formula	space group	case	method	remark	result
amorphous Bi78Al22 oxide	-	-	ML-r2SCAN+rVV10	a learned potential made the glass	formation energy -1.70 eV/atom
bilayer TiNBr	-	-	ML-r2SCAN+rVV10	this method failed a lab check	interfacial work of separation 0.245 J/m2
glassy Ga-Si-Zn-O (cation ratio Ga:Si:Zn = 66:23:11)	-	-	ML-r2SCAN+rVV10	a learned potential made the glass	ρ 4.42 g/cm^3
MoN2	P63/mmc	polonium incorporated on the nitrogen sublattice	ML-DD-RSH-CAM	further charges may be stable	ε(+/0) − Ev 1.18 eV
CuCaF4	I4/mcm	-	ML-r²SCAN	-	predicted band-gap energy 2.39 eV
vigezzite (CaNb2O6)	-	-	ML-r²SCAN	-	electron band mass 1.65 m_e
BeZr/HfO2, with 7 O/nm² at the interface	-	-	ML-r²SCAN	a learned potential made the glass	unrelaxed work of separation 3.23 J/m2
Rb2Ca2AsP	P4mm	-	ML-r2SCAN+rVV10	-	heat of formation -1.02 eV/atom
PdRh2Zr	P4/mmm	-	ML-r²SCAN	-	bulk elastic modulus 216 GPa
BeHgMg2Se4	I-42m	-	ML-r2SCAN+rVV10	-	bulk elastic modulus 58 GPa
GeN5O2	C2	-	ML-r2SCAN+rVV10 and HSE06	-	electronic contribution to the dielectric constant 2.78
Cu2HfS4Zn	I-42m	-	ML-r²SCAN	-	heat of formation -0.93 eV/atom
BaIrO6Pt	P-31c	-	ML-r²SCAN	-	electron band mass 8.6 m_e
InPTe2O8	P21/c	(10-1) surface	ML-RPBE	-	RPBE adsorption energy of O 3.11 eV
Bi2KNpO3RbS3	C2/m	-	ML-HSE06	-	predicted band-gap energy 2.26 eV
Co11Rh28Zn3	I4/mmm	-	ML-r²SCAN	-	bulk elastic modulus 230 GPa